Approximate values: calculated results with some random noise added.

In the approximate DFT (r2SCAN) description of the Vac(Ga)–F(O) center in β-Ga2O3 (C2/m, No. 12), the (1-/2-) defect level above the top of the valence band is 1.3 eV.
System: Ge on La's site next to a vacancy of La in hexagonal La2O3 (P-3m1) (remark: the host may rearrange around Ge_La–v_La(0); Ge_La–v_La can rearrange into a lower defect); functional: approximate hybrid DFT (HSE06); metastable (0/1-) defect level below the bottom of the conduction band: 3.63 eV.
Density functional theory with approximate hybrid DFT (HSE06) puts the migration energy (Em) parallel to [0 1 0] for interstitial Ru (Ru(i)) diffusion in orthorhombic YF3 (singly positive, unpaired electrons: 1) at 1.47 eV.
Approximate DFT (r2SCAN) predicts the shift in band alignment of AlN with respect to GaN for Sc in place of Al or Ga at the interface of AlN on GaN(0001) (2.85×10¹⁴ per cm²) to be about 0.0 eV.
